C13H6O4S5 (space group #8)
functional: ML-DD-r2SCANH with spin-orbit coupling
excess of the least direct gap over the band gap by DD-r2SCANH: 0.052 eV

InSnSbO6 (space group #163)
functional: ML-DD-r2SCANH with spin-orbit coupling
excess of the least direct gap over the band gap by DD-r2SCANH: 0.038 eV

barium tantalum oxide Ba5Ta2O10 (space group #4)
functional: ML-DD-r2SCANH with spin-orbit coupling
excess of the least direct gap over the band gap by DD-r2SCANH: 0.020 eV

yttrium niobate (space group #13)
functional: ML-DD-r2SCANH with spin-orbit coupling
excess of the least direct gap over the band gap by DD-r2SCANH: 0.246 eV

lead palladium fluoride PbPdF5 (space group #87)
functional: ML-DD-r2SCANH with spin-orbit coupling
excess of the least direct gap over the band gap by DD-r2SCANH: 0.054 eV

In3CuAg2SnTe2Se6 (space group #36)
functional: ML-DD-r2SCANH with spin-orbit coupling
excess of the least direct gap over the band gap by DD-r2SCANH: 0.002 eV

strontium nitride bromide (space group #166)
functional: ML-DD-r2SCANH with spin-orbit coupling
excess of the least direct gap over the band gap by DD-r2SCANH: 0.027 eV

Ba3GeS5 (space group #62)
functional: ML-DD-r2SCANH with spin-orbit coupling
excess of the least direct gap over the band gap by DD-r2SCANH: 0.005 eV

Mg2AlSbO6 (space group R3)
functional: ML-DD-r2SCANH with spin-orbit coupling
excess of the least direct gap over the band gap by DD-r2SCANH: 0.090 eV

Ca4Tb4GeC6N16 (space group #14)
functional: ML-DD-r2SCANH
remark: 4f levels left out
excess of the least direct gap over the band gap by DD-r2SCANH: 0.066 eV

Cd2ZnSiSe4 (space group #31)
functional: ML-DD-r2SCANH with spin-orbit coupling
excess of the least direct gap over the band gap by DD-r2SCANH: 0.045 eV

niobium gallium antimonide NbGa7Sb8 (space group #216)
functional: ML-DD-r2SCANH with spin-orbit coupling
excess of the least direct gap over the band gap by DD-r2SCANH: 0.076 eV